ML estimates for possibly hypothetical materials:

## rhombohedral GaNi3O7 (R-3, rhombohedral)
ML-r²SCAN+U results
m*_DOS (electrons): 4.7 m0

## trigonal Cu2Al2Te3S (P3, trigonal)
ML-r2SCAN results
m*_DOS (electrons): 0.35 m0

## monoclinic Cu2Mg2ZrS6 (C2/m, monoclinic)
ML-r2SCAN results
m*_DOS (electrons): 1.74 m0

## rhombohedral Mg3N2 (R-3c, rhombohedral)
ML-r2SCAN results
m*_DOS (electrons): 0.202 m0

## monoclinic Pb2La2O5 (P2_1/c, monoclinic)
ML-r2SCAN results
m*_DOS (electrons): 1.06 m0

## rhombohedral Fr2LiSc3F12 (R-3m, rhombohedral)
ML-r2SCAN results
m*_DOS (electrons): 11.6 m0

## LaCl3 (P63/m)
ML-r²SCAN+rVV10 results
m*_DOS (electrons): 30 m0

## orthorhombic RaMgF4 (Cmc2_1, orthorhombic)
ML-r2SCAN results
m*_DOS (electrons): 0.46 m0